ML-HSE gives ZnLaRbCl<sub>6</sub> (space group P-31c) a predicted band gap of 6.03 eV. ML-r²SCAN+rVV10 gives Cu3Au(111) on Ti-ended Ti3AlC2(0001) (312 MAX structure) (remark: this method failed a lab check) a work of separation of 4.11 J/m². ML-r²SCAN+rVV10 with HSE06 band edges predicts that 1L WSi<sub>2</sub>N<sub>4</sub>/Cu(100) (remark: this method failed a lab check) has an electron barrier of 0.69 eV. ML-HSE06 + spin-orbit coupling predicts that a Ga<sub>0.875</sub>In<sub>0.125</sub>As/Ga<sub>0.5</sub>Al<sub>0.5</sub>Sb heterostructure (substrate: GaAs(001)) (remark: this method failed a lab check) has a hole barrier from the first layer into the second of -0.88 eV. ML-HSE06 + spin-orbit coupling gives a GaAs<sub>0.0625</sub>P<sub>0.8125</sub>Sb<sub>0.125</sub>/Al<sub>0.875</sub>In<sub>0.125</sub>P heterostructure (substrate: InP(001)) (remark: this method failed a lab check) a hole barrier from the first layer into the second of 0.71 eV. ML-r²SCAN predicts that a-SiO<sub>2</sub>/(In,Ga)O<sub>x</sub>/a-HfO<sub>2</sub> (In:Ga = 75:25 in the interlayer) (remark: a learned potential made the glass; this method failed a lab check; the HfO2 is largely crystalline) has a threshold shift of -0.109 V. ML-r²SCAN gives the (10-10) surface of Mo2Ni3Si (space group P63/mmc) a work function of 4.74 eV. ML-r²SCAN predicts that WHf (space group P222<sub>1</sub>) has an energy of formation of 0.02 eV/atom. ML-r²SCANh predicts that Eu<sub>2</sub>ZnO<sub>4</sub> (space group Fd-3m) has a static permittivity of 15.9. ML-r²SCAN gives a-SiO<sub>2</sub>/(B,Ti)O<sub>x</sub>/a-HfO<sub>2</sub> (B:Ti = 75:25 in the interlayer) (remark: a learned potential made the glass; this method failed a lab check; the HfO2 is largely crystalline) a threshold shift of -0.097 V. ML-GGA-PBEsol gives Zn<sub>4</sub>AuIrLa<sub>2</sub> (space group Amm2) a phonon-limited resistivity at 300 K of 54 μΩ cm. ML-r²SCAN+rVV10 gives amorphous SiBAlZnO<sub>x</sub> (Si:B:Al:Zn = 37:37:18:8) (remark: a learned potential made the glass) a Young's modulus of 53 GPa. ML-r²SCAN gives RuNiGe (space group Cm) an energy of formation of -0.16 eV/atom. ML-r²SCAN+rVV10 with HSE06 band edges predicts that a gadolinium-on-thallium substitution in In<sub>3</sub>Tl<sub>5</sub>Se<sub>8</sub> (space group P-42m) (in the growth regime where the defect forms most readily) (remark: further charges may be stable) has a formation energy with Fermi level in mid gap of 0.71 eV. ML-r²SCAN predicts that Sn<sub>7</sub>Ag<sub>3</sub>ScYBa<sub>3</sub> (space group P-4m2) has an energy of formation of -0.57 eV/atom. ML-r²SCAN gives SnCoLi<sub>2</sub>Te<sub>4</sub> (space group Pc) (at a temperature of 300 K) an isotopically pure lattice thermal conductivity of 3.6 W/(m K).